ML-r2SCAN+rVV10 predicts that the actinium nickel lead selenide Ac₄NiPbSe₅ in I4/mmm, #139 has an incompressibility of 63 GPa.
ML-DFT (r2SCAN) predicts that glassy AlLaSrTiOx (Al:La:Sr:Ti = 61:25:8:6) (remark: a learned potential made the glass) has an estimated electronic band gap taking tail states into account of 3.71 eV.
ML-DFT (r2SCAN) gives amorphous SiO2/HfO2 with an oxide layer of 75% Yb and 25% B (remark: a learned potential made the glass; this method failed a lab check; the HfO2 is largely crystalline) a threshold voltage shift ΔV_th of -0.228 V.
ML-DFT (r2SCAN) gives Rb₃Er₂SbS₆ in C2/m, #12 an incompressibility of 45.5 GPa.
ML-r2SCAN+rVV10 gives Ti₂CSb(101̄2) surface in P3̄, #147 a surface energy σ of 1.58 J m-2.
ML-DFT (r2SCAN) predicts that the dilute limit of Ba doping in bcc niobium has a solution energy relative to the elemental solute of 4.02 eV.
ML-DFT (r2SCAN) predicts that C₅H₁₂GaN in P2₁/c, #14 has an effective mass of a hole (m*_h) of 6.1 m₀.
ML-DFT (r2SCAN) predicts that intermetallic Sc₂Th₂Rh₂In₅ in P2/m, #10 has an incompressibility of 84 GPa.
ML-DFT (r2SCAN) predicts that FrBaClF₂ in P2₁/m, #11 has an electron band mass of 0.46 m₀.
ML-DFT (r2SCAN) predicts that intermetallic Tb₄AlZn₃Ga₄ in Pnma, #62 has an E_form of -0.64 eV/atom.
ML-r2SCAN+rVV10 gives La₃P₂Se in P3̄m1, #164 a Drude plasma energy ħΩ_p of 3.45 eV.
ML-r2SCAN+rVV10 gives the silver zinc bromide Ag₂ZnBr₄ in I4̄, #82 an incompressibility of 23.1 GPa.
ML-DFT (r2SCAN) gives Mg3Zr6InRu2 in P-1 a Drude plasma energy ħΩ_p of 2.15 eV.
ML-HSE06 + SOC gives ZnSe0.8125Te0.1875/InAs on GaAs0.5Sb0.5(001) (remark: this method failed a lab check) a valence band discontinuity ΔE_v (positive if higher in ZnSe₀.₈₁₂₅Te₀.₁₈₇₅) of -0.66 eV.
ML-DFT (r2SCAN) predicts that O₂Pd₃Ir₂ in C2/m, #12 has a Drude plasma energy ħΩ_p of 3.54 eV.
ML-r2SCAN+rVV10 gives the Al(100)/La₂O₂Se(0001) interface (remark: this method failed a lab check) a work of separation (WoS) of 1.01 J m-2.
ML-DFT (r2SCAN) predicts that the (001) facet of manganese palladium antimonide MnPd₉Sb₂ in P4/mmm, #123 has a work function φ of 4.53 eV.
ML-DFT (r2SCAN) gives a neutral missing mercury atom in CaHgSi₃O₈ in P1̄, #2 (Hg-rich) a formation energy E_f of 4.35 eV.
ML-DFT (r2SCAN) gives a crystalline Hf₃VN₄ electrode on SiO₂ (remark: a learned potential made the glass) a rigid work of separation of 0.64 J m-2.
ML-hybrid DFT (HSE06) predicts that strontium tungstate(101) surface in I4₁/a, #88 (from the bulk band edges) has an ionisation energy of 6.83 eV.
ML-r2SCAN+rVV10 with HSE06 band edges gives the KI(100)/Bi₂Se₃(0001) interface a valence band discontinuity ΔE_v (positive if higher in KI) of -0.31 eV.
ML-DFT (r2SCAN) gives NaGeB3 in Pa-3 an effective mass of a hole (m*_h) of 0.93 m₀.
ML-r2SCAN with HSE06 band edges predicts that NbNi₃ deposited on InAs(110) (remark: this method failed a lab check) has a φ_Bn of -0.47 eV.
ML-DFT (r2SCAN) predicts that glassy P–Te–Se (3 at.% P, 18 at.% Te and 79 at.% Se) (remark: a learned potential made the glass) has a total dielectric constant (electronic + ionic) of 13.5.
ML-r2SCAN+rVV10 with HSE06 band edges predicts that the KPrO₂(0001)/BaSrTi₂O₆(100) [perovskite (110)] interface, fit 3 (remark: 4f levels left out) has a valence band discontinuity ΔE_v (positive if higher in KPrO₂) of 2.60 eV.
ML-HSE06 + SOC gives AlAs₀.₆₈₇₅N₀.₃₁₂₅/ZnS₀.₁₂₅Se₀.₈₇₅, (001) orientation, at the in-plane lattice constant of GaAs (remark: this method failed a lab check) a valence band discontinuity ΔE_v (positive if higher in AlAs₀.₆₈₇₅N₀.₃₁₂₅) of 0.45 eV.
ML-r2SCANh gives Al2TiTeO6 in R3 a static dielectric constant κ of 17.1.
ML-DFT (r2SCAN) predicts that Ca₂Ge₂BPd₆Au₂ in P4/mmm, #123 has an E_form of -0.56 eV/atom.
ML-r2SCAN with HSE06 band edges predicts that a zinc-on-aluminum substitution in ordered Sc₀.₂Al₀.₈N in R3m, #160 (in the growth environment that most promotes this defect) (remark: further charges may be stable) has a formation energy (E_F = E_g/2) of 0.72 eV.
ML-r2SCAN+rVV10 gives single-layer MoSSe (Se side down) on a PtTe electrode an unrelaxed W_sep of 0.34 J m-2.
ML-DFT-PBEsol gives Li₂B₃VN₆(131) surface in C2/m, #12 a work function φ of 4.90 eV.
ML-r2SCAN and r2SCAN+rVV10 gives Rb₄RaH₃Se₂I₃ in Cmc2₁, #36 a static dielectric constant κ of 6.04.